Machine-learning estimates, not calculations

* P63/mmc Hf2S(0001) on Fm-3m HfB12(111): ML-predicted r2SCAN+rVV10 ideal work of separation 6.28 J/m²
* fcc Cu(111) on an orthorhombic ThSe<sub>2</sub>(001) substrate: ML-predicted r2SCAN+rVV10 (remark: this method failed a lab check: work of separation) ideal work of separation 1.56 J/m²
* monoclinic Pd<sub>5</sub>B<sub>2</sub>(100) on a TiO<sub>2</sub>(100) [P4<sub>2</sub>/mnm] substrate: ML-predicted r2SCAN+rVV10 (remark: this method failed a lab check: work of separation) ideal work of separation 1.08 J/m²
* tetragonal SnO<sub>2</sub>(101) on a zinc-blende ZnTe(110) substrate: ML-predicted r2SCAN+rVV10 ideal work of separation 0.59 J/m²
* orthorhombic Ti<sub>6</sub>Ge<sub>5</sub>(011) on a tetragonal BaTiO<sub>3</sub>(210) substrate: ML-predicted r2SCAN+rVV10 (remark: this method failed a lab check: work of separation) ideal work of separation 2.6 J/m²
* bcc Ta(110) on an orthorhombic CaZrO<sub>3</sub>(100) substrate: ML-predicted r2SCAN+rVV10 (remark: this method failed a lab check: work of separation) ideal work of separation 2.25 J/m²
* tetragonal Hf<sub>5</sub>Te<sub>4</sub>(100) on an antiperovskite Na<sub>3</sub>OCl(110) substrate: ML-predicted r2SCAN+rVV10 (remark: this method failed a lab check: work of separation) ideal work of separation 0.24 J/m²
* Nb(110) on Re-ended ReB2(0001) (rhenium diboride structure): ML-predicted r2SCAN+rVV10 (remark: this method has passed no lab check, and failed one on pairs that react) ideal work of separation 5.42 J/m²
* Fd-3m LaMg2(100) on Fm-3m NbN(100): ML-predicted r2SCAN+rVV10 ideal work of separation 2.09 J/m²
* tetragonal VNi<sub>3</sub>(101) on a TiSi<sub>2</sub>(001) [Fddd] substrate: ML-predicted r2SCAN+rVV10 ideal work of separation 4.6 J/m²
* trigonal CaZn<sub>2</sub>P<sub>2</sub>(10-11) on a monoclinic Cu<sub>2</sub>SiS<sub>3</sub>(010) substrate: ML-predicted r2SCAN+rVV10 ideal work of separation 0.58 J/m²
* rhombohedral CuAlO<sub>2</sub>(01-12) on a tetragonal SrHCl(001) substrate: ML-predicted r2SCAN+rVV10 ideal work of separation 0.38 J/m²